Approximate values from a learned model for materials that may not exist:

1. Re(0001) on W2C(101) (ζ-Fe2N structure): ML-r²SCAN+rVV10 (remark: this method failed a lab check) work of adhesion (at most twice the metal's surface energy) 4.83 J/m²
2. CsLiLaNbMo3O14 (P2/c), S on O's site, in the growth that favours it most: ML-r²SCAN with HSE06 band edges (remark: further charges may be stable) formation energy with Fermi level at valence band top (charge +2) -2.30 eV
3. AgAlSbO4 (Imma): ML-r2SCAN interband ε2 (5 eV) 1.82
4. F6PtSr (C2/m): ML-r²SCAN+rVV10 predicted band gap with spin-orbit coupling 2.88 eV
5. Ca3Ta3WN8 (R-3m): ML-r2SCAN hydrostatic bulk modulus 190 GPa
6. As2CaO11Ta2 (P2_1): ML-r2SCAN vibrational free energy (600 K) -40 meV/atom
7. MnTb3 (Pm-3m): ML-r2SCAN plasmonic quality −ε1/ε2 at 633 nm 0.18
8. F8Mn7O18Sb10 (P-1): ML-HSE06 predicted least direct gap 3.12 eV